NaUTeSe (R3m) | ML-HSE06 | estimated bandgap energy 0.85 eV
EuGd(VO4)2 (I-4m2) | ML-HSE06 | estimated bandgap energy 3.44 eV
LaAuSb (P63/mmc) | ML-HSE06 | estimated bandgap energy 0.00 eV
Al2TiBr8 (Pnnm) | ML-HSE06 | estimated bandgap energy 3.13 eV
Ra3Y2O5Cl2 (I4/mmm) | ML-HSE06 | estimated bandgap energy 5.10 eV
RaY2C3O10 (P-1) | ML-HSE06 | estimated bandgap energy 6.75 eV
LuU4O4Se5 (C2/m) | ML-HSE06 | estimated bandgap energy 0.52 eV
Yb2Fe3O7 (P6_3/mmc) | ML-HSE06 | estimated bandgap energy 0.16 eV
Ba3F7 (C2/m) | ML-HSE06 | estimated bandgap energy 2.21 eV
V2BrCl3 (C2/m) | ML-HSE06 | estimated bandgap energy 4.12 eV
AlGa4Sb5 (Imm2) | ML-HSE06 | estimated bandgap energy 1.05 eV
Cs10Ge4Te3 (R3m) | ML-HSE06+D3 | estimated bandgap energy 1.79 eV
TiAl6O9 (P2/m) | ML-HSE06 | estimated bandgap energy 1.27 eV
CsV4Se8O24Cl (I4) | ML-HSE06 | estimated bandgap energy 3.18 eV
BaPtP2O7 (P-1) | ML-HSE06 | estimated bandgap energy 3.35 eV
Y6SnTe5 (C2/m) | ML-HSE06 | estimated bandgap energy 0.00 eV
Sr3Zr8H2Pt3O24 (P1) | ML-HSE06 | estimated bandgap energy 3.78 eV
BaNiInO4 (R-3) | ML-HSE06 | estimated bandgap energy 2.00 eV
AuGe2S2 (C2/m) | ML-HSE06 | estimated bandgap energy 0.00 eV
Cs2Zn3AcF12 (R-3m) | ML-HSE06 | estimated bandgap energy 0.00 eV
CsLaIrO6 (P312) | ML-HSE06 | estimated bandgap energy 1.21 eV
Be3MnSe4 (I-42m) | ML-HSE06 | estimated bandgap energy 3.30 eV
K3Pu2ZrS6 (C2/m) | ML-HSE06 | estimated bandgap energy 0.00 eV
Bi2Ga4S9 (Pbam) | ML-DD-r2SCANH with spin-orbit coupling | estimated bandgap energy 2.87 eV
Li5TaO5 (C2/m) | ML-HSE06 | estimated bandgap energy 5.33 eV
PbLuAuS3 (Cmcm) | ML-HSE06 | estimated bandgap energy 1.90 eV
SrAg2SiF8 (Pbcm) | ML-evGW0 | estimated bandgap energy 6.63 eV
SrNi2O4 (P21/m) | ML-HSE06 | estimated bandgap energy 1.97 eV
Sr2CdHfS5 (Cmc2_1) | ML-HSE06 | estimated bandgap energy 2.10 eV
Bi2As2O2CSe (P4mm) | ML-HSE06 | estimated bandgap energy 0.09 eV
Cs2YPuF8 (I-4) | ML-HSE06 | estimated bandgap energy 3.55 eV
B13Al14Sn2As27 (R3) | ML-HSEsol | estimated bandgap energy 0.94 eV